Approximate values from a learned model for real and hypothetical materials (not first-principles results)

ML-r2SCAN meta-GGA run on Th5Bi3 (P4/mmm) finished: resistivity at 300 K = 31.9 μΩ cm
ML-r2SCAN meta-GGA run on IrPt5 (C2/m) finished: resistivity at 300 K = 14.8 μΩ cm
ML-r2SCAN meta-GGA run on TmNiAl (P-62m) finished: resistivity at 300 K = 32.0 μΩ cm
ML-r2SCAN meta-GGA run on Nb3Mn8In (Cm) finished: resistivity at 300 K = 147 μΩ cm
ML-r2SCAN meta-GGA run on Ti5Al4Si2Ni5 (I4/mmm) finished: resistivity at 300 K = 64 μΩ cm
ML-r2SCAN meta-GGA run on ZrTi2C (R-3m) finished: resistivity at 300 K = 43.2 μΩ cm
ML-r2SCAN meta-GGA run on Y4NiP (P4/mcc) finished: resistivity at 300 K = 124 μΩ cm
ML-r2SCAN meta-GGA run on Ca2Mg6Zn (Fm-3m) finished: resistivity at 300 K = 11.9 μΩ cm
ML-r2SCAN meta-GGA run on MgHf2N3 (P-3m1) finished: resistivity at 300 K = 45.1 μΩ cm
ML-r2SCAN meta-GGA run on Pt4Ge (P4/nbm) finished: resistivity at 300 K = 16.9 μΩ cm
ML-r2SCAN meta-GGA run on TaAu3 (Pm-3m) finished: resistivity at 300 K = 26.3 μΩ cm
ML-r2SCAN meta-GGA run on vanadium monoxide (P-6m2) finished: resistivity at 300 K = 23.2 μΩ cm